# Properties predicted by machine learning for real and hypothetical materials (not first-principles results)

| Crystal | Functional | Unrelaxed work of separation [J/m²] |
|---|---|---|
| platinum ditelluride contact to single-layer WSSe (Se side down) | ML-r²SCAN+rVV10 | 0.3 |
| monolayer GaS on Al(111) | ML-r²SCAN+rVV10 | 0.3 |
| vanadium ditelluride contact to single-layer MoSi2N4 | ML-r²SCAN+rVV10 | 0.3 |
| monolayer GaS on Tl(0001) | ML-r²SCAN+rVV10 | 0.3 |
| silver(111) contact to single-layer zirconium diselenide | ML-r²SCAN+rVV10 | 0.8 |
| tantalum nitride (110) contact to single-layer bismuth oxybromide | ML-r²SCAN+rVV10 | 1.6 |
| titanium diselenide contact to single-layer zirconium diselenide | ML-r²SCAN+rVV10 | 0.3 |
| zirconium(0001) contact to single-layer antimonene | ML-r²SCAN+rVV10 | 2.4 |
| dicalcium nitride contact to single-layer α-In2Se3 (tetrahedral indium down) | ML-r²SCAN+rVV10 | 3.1 |
| monolayer h-BN on RuAl(110) | ML-r²SCAN+rVV10 | 0.4 |
| monolayer PtTe2 on W(111) | ML-r²SCAN+rVV10 | 2.9 |
| nickel(100) contact to single-layer antimony telluride | ML-r²SCAN+rVV10 | 2.7 |
| vanadium nitride (100) contact to single-layer tin disulfide | ML-r²SCAN+rVV10 | 0.9 |
| palladium(100) contact to single-layer bismuth selenide | ML-r²SCAN+rVV10 | 2.3 |
| monolayer PtS2 on Re(10-10) | ML-r²SCAN+rVV10 | 4.5 |
| Ta2Se contact to single-layer MoSSe (S side down) | ML-r²SCAN+rVV10 | 0.4 |
| monolayer GaS on Ir(111) | ML-r²SCAN+rVV10 | 0.9 |
| monolayer PdS2 on ZrTe2 | ML-r²SCAN+rVV10 | 0.3 |
| monolayer WSSe (Se side down) on CoSi2(111) | ML-r²SCAN+rVV10 | 0.4 |
| nickel ditelluride contact to single-layer platinum diselenide | ML-r²SCAN+rVV10 | 0.3 |
| Td-WTe2 contact to single-layer zirconium triselenide | ML-r²SCAN+rVV10 | 0.3 |
| monolayer α-In2Se3 (tetrahedral In down) on Ir(111) | ML-r²SCAN+rVV10 | 0.9 |
| copper(110) contact to single-layer palladium disulfide | ML-r²SCAN+rVV10 | 1.3 |
| zirconium ditelluride contact to single-layer palladium diselenide | ML-r²SCAN+rVV10 | 0.3 |
| vanadium(110) contact to single-layer zirconium diselenide | ML-r²SCAN+rVV10 | 2.5 |
| magnesium(0001) contact to single-layer tin monoxide | ML-r²SCAN+rVV10 | 0.3 |
| monolayer BiOI on Cu3Au(111) | ML-r²SCAN+rVV10 | 0.5 |
| tantalum(100) contact to single-layer hafnium diselenide | ML-r²SCAN+rVV10 | 2.2 |
| platinum ditelluride contact to single-layer gallium telluride | ML-r²SCAN+rVV10 | 0.2 |
| platinum ditelluride contact to single-layer zirconium triselenide | ML-r²SCAN+rVV10 | 0.4 |
| monolayer SnSe2 on Pb(110) | ML-r²SCAN+rVV10 | 0.7 |
| osmium(0001) contact to single-layer platinum ditelluride | ML-r²SCAN+rVV10 | 1.8 |